A fitted model's guesses for known or invented materials

- Ni3Ti (space group Cmmm): ML-r²SCAN stiffness matrix element C33 335 GPa
- C₁₀H₈N₆ (space group No. 4): ML-r2SCAN+rVV10 stiffness matrix element C33 28 GPa